Estimated by a model fitted to DFT

4H-SiC, Al on C's site next to interstitial F by surrogate HSE06 → fixed-charge binding energy (q = +2) 1.99 eV
zinc-blende GaSb, Fe substituting for Ga and one As atom in place of a host Ga atom on neighbouring sites by ML-HSE06 → binding energy in the neutral charge state 0.7 eV